About these data: all values are estimated by a machine-learned model of the named method and are neither calculated nor measured. Some random noise has been added.

If you need the association energy for neutral pair from neutral constituents (energy cost of separating the pair) for Ag(La)-N(O) in hexagonal lanthana (P-3m1, trigonal), estimated HSE06 hybrid DFT gives 0.80 eV.
Within estimated HSE06 hybrid DFT, the binding energy of the complex for neutral pair from neutral constituents (energy cost of separating the pair) for Cd_{Zr}–Coᵢ in ordered Hf₀.₅Zr₀.₅O₂ (Pc, #7, modeled as an ordered alloy) comes to 5.2 eV.
The estimated HSE06 hybrid DFT Eb for neutral defects (isolated defects minus complex) for the N_i-N_i complex in HZO (#7, ordered arrangement of the alloy atoms) is 2.7 eV.
The estimated r2SCAN meta-GGA value of the segregation energy (energy change on moving the dopant from inside the semiconductor to its most stable interface site) for the Zn_Si substitutional defect at the interface of Si(111) with an overlayer of W₅Si₃ (W5Si3 type) (remark: an idealized interface) is -1.7 eV.
Within estimated r2SCAN meta-GGA, the relaxed separation work (lower of the values for leaving the impurity on the film or on the substrate) for the Au(111)/MnP-structured PdSi(111) junction incorporating F at 12.0 atoms per nm² (remark: not checked against measurements) comes to 0.0 J m-2.
The estimated r2SCAN+rVV10 value of the relaxed separation work for the Cu(001)/TiSi-terminated Mn5Si3-structured Ti₅Si₃(10-11) interface after the addition of 2.5 atoms of C per square nanometre (remark: this method has passed no lab check, and failed one on pairs that react) is 2.7 J m-2.
The table lists the estimated HSE06 hybrid DFT binding energy (positive if they attract) (between neutral defects) for Mg on Sn's site next to P on Sn's site in alpha-SnO (P4/nmm) as 0.6 eV.
For an interstitial Pd atom at the interface of V₃Ge on Si(110) (remark: an idealized interface), the dopant segregation energy expected from estimated r2SCAN meta-GGA is about -2.34 eV.
The estimated HSE06 hybrid DFT functional places the binding energy (energy cost of separating the pair) for neutral defects for a complex of Zn in an interstitial position and a Ru atom occupying a Ga lattice site (Zn(i)–Ru(Ga)) in CuAu-I ordered In0.5Ga0.5As (P-4m2, an ordered alloy) at 1.1 eV.
At the estimated r2SCAN meta-GGA level, the work of adhesion (energy per area to part the interface into relaxed surfaces, leaving the impurity where the energy is lower) for Pd(111) on tungsten carbide-structured MoC(10-10) with 7.3 atoms/nm² of C where the two meet (remark: not checked against measurements) is 2.8 J m-2.
Applied to the Zr(0001)/rhombohedral trifluoride-structured AlF₃(11-20) junction incorporating 7.7e14 atoms/cm² of Mg (remark: this method failed a lab check: a work of adhesion's change between two substrates), estimated r2SCAN+rVV10 gives the relaxed work of adhesion as 0.9 J m-2.
The entry for a vacant site bordered by two P and one In in substitutional positions in α-germanium (remark: all defects neutral) records the estimated HSE06 hybrid DFT cumulative binding energy as 3.97 eV.
For Pd(001) bonded to rutile-structured RuO₂(101) with 5.5 atoms of H per square nanometre in between (remark: this method has passed no lab check, and failed one on pairs that react), we find the estimated r2SCAN+rVV10 work of separation after relaxation to be 1.9 J m-2.
System: interstitial N next to interstitial Ru in diamond cubic Si (Fd-3m); functional: estimated HSE06 hybrid DFT; binding energy (positive if they attract) (between neutral defects): 1.93 eV.
Applied to Fe on Ge's site next to interstitial Pt in zinc-blende SiGe (F-43m, an ordered alloy), estimated HSE06 hybrid DFT gives the binding energy of the complex (neutral pair from neutral constituents, energy cost of separating the pair) as 2.0 eV.
